compound	symmetry	method	volume [Å³ per atom]
Co2MoSi	Cmcm	ML-DFT (r2SCAN)	11.6